Estimated by a model fitted to DFT

{"compound": "SrNb4O6(001) [P4/mmm]/MgO(100) [Fm-3m] stack", "method": "ML-estimated r²SCAN+rVV10", "remark": "this method failed a lab check: work of separation", "work of separation (WoS) [J/m²]": 1.8}
{"compound": "Ta3N5(110) [Cmcm]/LaNbO4(010) [C2/c] stack", "method": "ML-estimated r²SCAN+rVV10", "work of separation (WoS) [J/m²]": 1.3}
{"compound": "TiSi2(010) [Cmcm]/NbIr3(100) [Pm-3m] stack", "method": "ML-estimated r²SCAN+rVV10", "work of separation (WoS) [J/m²]": 5.3}
{"compound": "Pb(001) on top of ZrC(110)", "method": "ML-estimated r²SCAN+rVV10", "remark": "this method has passed no lab check, and failed one on pairs that react", "interfacial cleavage energy [J/m²]": 2.1}
{"compound": "Pnma CaZrO3(010) on Cc Cu2SnS3(010)", "method": "ML-estimated r²SCAN+rVV10", "work of separation (WoS) [J/m²]": 1.1}
{"compound": "P-62m Pd2Ge(10-10) on P63/mmc Zr3Al3C5(0001)", "method": "ML-estimated r²SCAN+rVV10", "work of separation (WoS) [J/m²]": 3}
{"compound": "I4/m Ti5Te4(110) on Fm-3m LaN(100)", "method": "ML-estimated r²SCAN+rVV10", "remark": "this method failed a lab check: work of separation", "work of separation (WoS) [J/m²]": 1}
{"compound": "ZrSi2(001) [Cmcm]/AgAlTe2(110) [I-42d] stack", "method": "ML-estimated r²SCAN+rVV10", "remark": "this method failed a lab check: work of separation", "work of separation (WoS) [J/m²]": 1}
{"compound": "W(100) [Pm-3n]/CuSe2(010) [Pnnm] stack", "method": "ML-estimated r²SCAN+rVV10", "work of separation (WoS) [J/m²]": 3.5}
{"compound": "GeS(001) [Pnma]/La2Sn2O7(100) [Fd-3m] stack", "method": "ML-estimated r²SCAN+rVV10", "work of separation (WoS) [J/m²]": 1.7}
{"compound": "MgAu(111) [Pm-3m]/YbIn(111) [Pm-3m] stack", "method": "ML-estimated r²SCAN+rVV10", "work of separation (WoS) [J/m²]": 2.1}
{"compound": "Fm-3m InTe(111) on I4/mcm CoSn2(100)", "method": "ML-estimated r²SCAN+rVV10", "work of separation (WoS) [J/m²]": 1}